At the ML-r2SCAN+rVV10 level, tetragonal AgIn₃As₂O₂ in #115 shows a reflectance (λ = 550 nm) of 28.4 %. At the ML-r2SCAN+rVV10 level, monoclinic La₆SnP₂Se₃ in #12 shows a reflectance (λ = 550 nm) of 25.6 %. According to ML-DFT (r2SCAN), trigonal BiPtSeO₆ in #163 has a reflectance (λ = 550 nm) of 20.4 %. According to ML-DFT (r2SCAN), Sc3TaCo4 in I4/mmm has a reflectance (λ = 550 nm) of 47.9 %. At the ML-DFT (r2SCAN) level, LaPdY4 in Cmcm shows a reflectance (λ = 550 nm) of 57.5 %. At the ML-DFT (r2SCAN) level, WNbLiPt in Pmmm shows a reflectance (λ = 550 nm) of 60.4 %. According to ML-DFT (r2SCAN), ZrAg3 in P4/nmm has a reflectance (λ = 550 nm) of 70.1 %. At the ML-r2SCAN+rVV10 level, Au2NiP in Cmcm shows a reflectance (λ = 550 nm) of 52.1 %. At the ML-DFT (r2SCAN) level, YSc2Pd3 in P4/mmm shows a reflectance (λ = 550 nm) of 48.7 %. According to ML-DFT (r2SCAN), TaRh2Ir8 in Fm-3m has a reflectance (λ = 550 nm) of 70.9 %. At the ML-DFT (r2SCAN) level, cubic Ba₂CuPtZn₆ in #225 shows a reflectance (λ = 550 nm) of 52.0 %. At the ML-DFT (r2SCAN) level, La5Au2Bi in I4/mcm shows a reflectance (λ = 550 nm) of 47.9 %. At the ML-r2SCAN+rVV10 level, monoclinic HfSnTe₄ in #10 shows a reflectance (λ = 550 nm) of 38.0 %. According to ML-DFT (r2SCAN), Ti3MoZn2 in P4/mmm has a reflectance (λ = 550 nm) of 54.7 %. At the ML-r2SCAN+rVV10 level, Bi3SbH4N4 in P4mm shows a reflectance (λ = 550 nm) of 30.6 %. According to ML-DFT (r2SCAN), hexagonal ZnAu₁₁ in #191 has a reflectance (λ = 550 nm) of 64.3 %. At the ML-DFT (r2SCAN) level, monoclinic Zr₃Au₄Al₇ in #12 shows a reflectance (λ = 550 nm) of 52.8 %. According to ML-DFT (r2SCAN), Y2TiRu3 in R-3m has a reflectance (λ = 550 nm) of 58.8 %. According to ML-DFT (r2SCAN), rhombohedral Al₁₀Ga₃Sn₅P₂Pd₂₀ in #166 has a reflectance (λ = 550 nm) of 54.9 %. According to ML-DFT (r2SCAN), monoclinic La₂Pt₆GeSi in #12 has a reflectance (λ = 550 nm) of 52.4 %. According to ML-DFT (r2SCAN), orthorhombic Tm₃Rh₄As₄ in #71 has a reflectance (λ = 550 nm) of 45.8 %. At the ML-r2SCAN+rVV10 level, rhombohedral Ge₈AsP₃Te₃ in #166 shows a reflectance (λ = 550 nm) of 68.6 %. At the ML-DFT (r2SCAN) level, La4In3Co3Sn3O2 in Pm shows a reflectance (λ = 550 nm) of 47.5 %. At the ML-DFT (r2SCAN) level, orthorhombic TmNiGe₂ in #63 shows a reflectance (λ = 550 nm) of 47.9 %.